None of the values below was calculated or measured; each is a machine-learned estimate of what the named method would yield. Some random noise has been added.

For reference, the ML-predicted HSE06 trapping energy (energy released when the neutral cluster binds one more neutral interstitial) for an interstitial Ta atom bound to a cluster of three Mg substituted next to a vacancy in Ge (Fd-3m) is about 2.98 eV.
ML-predicted HSE06 puts the pair dissociation energy (energy needed to split the neutral pair into isolated neutral defects) for Ru substituting for Ge as a nearest neighbour of Ni substituting for Ge in SiGe at 0.07 eV.
Method: ML-predicted HSE06; property: interstitial trapping energy (energy before capture minus energy after, neutral charge states throughout); structure: interstitial Mo attached to a vacancy with one Si on neighbouring lattice sites in germanium; value: 3.9 eV.
The value we adopt for the ML-predicted HSE06 total binding energy (neutral cluster relative to all its separate neutral parts, positive if bound) of a vacancy whose nearest neighbours include two In and two Zn in silicon is 6.91 eV.
Evaluating the defect-pair binding energy (all species neutral, positive for attraction) for the product of one Zr atom in an interstitial position falling into the Si vacancy in SiGe (F-43m) with ML-predicted HSE06 gives 2.99 eV.
The ML-predicted HSE06 value of the incremental interstitial binding energy for one Ru atom in an interstitial position trapped by a complex of one vacancy and four Si on adjoining lattice sites in Ge (remark: all defects neutral) is 4.85 eV.
For a system consisting of one N atom in an interstitial position and an extra Li atom between lattice sites in adjacent positions in the Si lattice, the ML-predicted HSE06 pair binding energy (neutral charge states, negative if unbound) is about 1.3 eV.
This section concerns the complex formed when the Pt_i defect joins the vacancy-centred Zn2V cluster in Ge, whose capture energy (drop in energy on adding one neutral interstitial to the neutral cluster) in ML-predicted HSE06 is 3.47 eV.
The ML-predicted HSE06 binding energy (neutral pair relative to its separate neutral parts, positive if bound) for a pair of adjacent defects in SiGe, ordered as zinc blende (the real alloy is random) comprising a single N atom replacing Ge and the N-on-Ge substitution is 1.2 eV.
For reference, the ML-predicted HSE06 trap binding energy (last interstitial only, all species neutral, positive if trapped) for Si (Fd-3m) containing interstitial Na attached to the vacancy-centred Ga2V cluster is 2.1 eV.
The binding energy (cost of moving the two defects far apart, all species neutral) that ML-predicted HSE06 assigns to a complex of a single Zr interstitial and W on the Ge sublattice at nearest-neighbour separation in Ge is 2.03 eV.
Question: For the B2V complex in silicon with one Ti atom in an interstitial position attached (remark: all defects neutral), what is the interstitial-to-cluster binding energy in ML-predicted HSE06? Answer: 3.95 eV.
In ML-predicted HSE06, the defect-defect binding energy associated with Fe occupying one Ge site in the first coordination shell of Al occupying one Ge site in SiGe, ordered as zinc blende (the real alloy is random) (remark: all defects neutral) is 0.1 eV.
For the sequential binding energy (energy with which the preformed neutral cluster holds one further neutral interstitial) for the S3V complex in Si with the C interstitial attached, the ML-predicted HSE06 value is 1.3 eV.
Entry for the nearest-neighbour configuration of Ga substituting for Ge and the O-on-Si substitution in SiGe, ordered as zinc blende (the real alloy is random) (remark: all defects neutral): ML-predicted HSE06 pairwise binding energy = about 1.6 eV.
Here the cluster binding energy (isolated neutral vacancy and dopants minus the neutral cluster) for the Te3InV cluster in silicon is given by ML-predicted HSE06 as about 9.9 eV.
With exchange and correlation described by ML-predicted HSE06, the overall binding energy for a vacancy decorated with two As and two P on adjacent substitutional sites in silicon (remark: all defects neutral) is 7.00 eV.
The table lists the ML-predicted HSE06 association energy (energy released on pairing, with all species neutral) for Sc substituting for Ge and substitutional Nb on the Ge site side by side in SiGe, ordered as zinc blende (the real alloy is random) as 1.2 eV.
